These calculated values have been blurred a little, so none is exact.

In approximate HSE06, the metastable trap depth E_c − E_t (+/0) associated with the Sn_Al defect in alpha-aluminum oxide (R-3c) is 2.4 eV.
Estimated highest solute-jump saddle-point energy E_sp for Ni-vacancy-assisted migration of Ni-site Pt in nickel (approximate r2SCAN): about 1.16 eV.
For reference, the approximate HSE06 trap depth E_c − E_t (-/2-) for the Y_Hf–C_O pair in polar orthorhombic hafnia (Pca21) is about 2.27 eV.
The approximate HSE06 result for the metastable trap depth E_c − E_t (0/-) of the K_i–Hf_Si pair in alpha-quartz silica (P3221) (remark: the host may rearrange around Hf_Si–K_i(0); the host may rearrange around Hf_Si–K_i(-1)) is 2.30 eV.
The entry for Na migration by the interstitial mechanism in TiO2 (I41/amd, anatase, charge +1) records the approximate HSE06 migration energy (E_m) for three-dimensional transport as 0.78 eV.
Modelling the Se dopant occupying Si site 2 in plane 1 of an amorphous Ti0.50Si0.50 contact to Si (2 Ti and 3 Si nearest neighbors, sample 13) with approximate r²SCAN (VASP, unrelaxed, k points: 4), one finds that the bulk-to-site segregation energy is about -1.80 eV.
Note that the approximate r2SCAN E_seg (relative to bulk Si0.5Ge0.5) for Cu as an interstitial at the interface of Si0.5Ge0.5 on Ge(001) (1.55×10¹⁴ per cm²) (remark: another sort of site lies lower; the alloy is an ordered stand-in) is about 0.0 eV.
The approximate PBE0 trap level E_t − E_v (3+/2+) for the N_O–Mg_Hf pair in monoclinic hafnia (remark: Mg_Hf–N_O(+3) has rearranged away from the named sites) is 1.61 eV.
System: monolayer ZrS2 on NbS2; functional: approximate r²SCAN+rVV10; unrelaxed work of adhesion: 0.15 J/m2.
